Estimates for ideal, clean interfaces

Calculations on an Ir(111)/Ta-terminated TaN(10−12) (tungsten carbide type) stack with ML-r²SCAN+rVV10 (remark: this method has passed no lab check, and failed one on pairs that react) yield a work of separation of 5.48 J m⁻².
With ML-r²SCAN+rVV10, we obtain for Pd7Se4(010) on top of hexagonal CdSe(10-10) (remark: this method failed a lab check: work of separation) a work of separation of 1.03 J m⁻².